Machine-learning estimates, not calculations

Task: estimate the estimated r²SCAN+rVV10 result for a 1T'-MoTe$_2$(001)/bcc Na(110) junction.
Answer: W$_{sep}$ 0.76 J/m^2

Q: What does estimated r²SCAN+rVV10 give for Pm-3m Cu3Au(100) on Fm-3m ThSe(100)?
A: The W$_{sep}$ is 1.85 J/m^2.

Task: estimate the estimated r²SCAN+rVV10 result for Fm-3m Co2MnSi(110) on Pm-3m ScPt(110).
Answer: W$_{sep}$ 3.35 J/m^2

Task: estimate the estimated r²SCAN+rVV10 result for a fcc Co(110)/tetragonal WSi$_2$(001) junction.
Answer: W$_{sep}$ 4.1 J/m^2

Task: estimate the estimated r²SCAN+rVV10 result for I-42d CuGaSe2(101) on F-43m AlAs(110).
Answer: W$_{sep}$ 0.69 J/m^2

Q: What does estimated r²SCAN+rVV10 give for a perovskite SrBiO$_3$(011)/orthorhombic RuP$_2$(001) junction?
A: The W$_{sep}$ is 1.52 J/m^2.

Q: What does estimated r²SCAN+rVV10 give for a hexagonal Zr(10-10)/fcc Rh(100) junction?
A: The W$_{sep}$ is 5.9 J/m^2.

Task: estimate the estimated r²SCAN+rVV10 result for a hexagonal PtSn(10-10)/tetragonal V$_3$B$_2$(201) junction.
Answer: W$_{sep}$ 3 J/m^2